# A fitted model's guesses for real and hypothetical materials (not first-principles results)

ML-DFT (r2SCAN) run on Cr3Ga/c-BN(001) Schottky junction finished: interfacial energy γ = 4.4 J/m²
ML-DFT (r2SCAN) run on BaGe on Si(111) finished: interfacial energy γ = 0.4 J/m²
ML-DFT (r2SCAN) run on LuSi/CdS(10-10) Schottky junction finished: interfacial energy γ = -1.2 J/m²
ML-DFT (r2SCAN) run on Ti3Cu4/6H-SiC(0001) Schottky junction finished: interfacial energy γ = 1.1 J/m²
ML-DFT (r2SCAN) run on Mo2B/BAs(110) Schottky junction finished: interfacial energy γ = 1.9 J/m²
ML-DFT (r2SCAN) run on Zr3Au/6H-SiC(0001) Schottky junction finished: interfacial energy γ = 1.1 J/m²
ML-DFT (r2SCAN) run on Pt7Cu/InGaAs2(001) Schottky junction finished: interfacial energy γ = 0.0 J/m²
ML-DFT (r2SCAN) run on CoGa on SiGe(001) finished: interfacial energy γ = 0.6 J/m²